Estimates for ideal, clean interfaces

| formula | theory | work of interfacial separation [J/m²] |
|---|---|---|
| P6222 NbGe2(10-11) on P63/mmc Cr2AlC(0001) | estimated r²SCAN+rVV10 | 4.1 |
| Fm-3m CsF(100) on P42/mnm CoF2(100) | estimated r²SCAN+rVV10 | 0.3 |